Q: What does ML-DFT (r2SCAN) give for rhombohedral ordered Sn₁.₅Ge₁.₅N₄(101̄1) surface (space group No. 166)?
A: The ionization potential (IP) is 5.53 eV.

Task: estimate the ML-DFT (r2SCAN) result for monoclinic Sr₃Ce₂ZrAs₆ (space group No. 12).
Answer: average electron effective mass 13.6 m0

Q: What does ML-HSE06+SOC give for In0.3125Al0.5625Ga0.125N/In0.125Al0.375Ga0.5N on AlN(0001) (remark: this method failed a lab check)?
A: The VBM of In₀.₃₁₂₅Al₀.₅₆₂₅Ga₀.₁₂₅N relative to In₀.₁₂₅Al₀.₃₇₅Ga₀.₅N is 0.17 eV.

Task: estimate the ML-DD-RSH-CAM result for a La-on-Zn substitution in monoclinic Zn₃TeS₂ (space group No. 9) (remark: further charges may be stable).
Answer: (0/−) acceptor level above the valence band 2.93 eV

Q: What does ML-DFT (r2SCAN) give for tetragonal FePd₂Be₃(001) surface (space group No. 123)?
A: The electron work function is 4.34 eV.

Q: What does ML-DFT (r2SCAN) give for a neutral Au-site vacancy in rhombohedral Sr₃Ni₂Pd₈Au₃ (space group No. 166) (Au-rich)?
A: The defect formation energy is 1.21 eV.

Q: What does ML-r2SCAN+rVV10 with HSE06 band edges give for monolayer GeSe on Zn(0001) (remark: this method failed a lab check)?
A: The Schottky barrier to the conduction band is 0.81 eV.

Task: estimate the ML-DD-r2SCANH with spin-orbit coupling result for orthorhombic Ca₃Ti₂O₇ (space group No. 63).
Answer: predicted bandgap 4.53 eV